Learned estimates of DFT results (not simulated directly)

We ran ML-r2SCAN on CuScZrS4 (Imma) and found that its average lattice thermal conductivity κ$_L$ at 300 K without isotope scattering (Boltzmann transport equation, r2SCAN) is 4.8 W m-1 K-1.

When Cs2K6ZnGe2Se2O7 (P21/c) is calculated with ML-r2SCAN, the hole mass is 13.1 m0.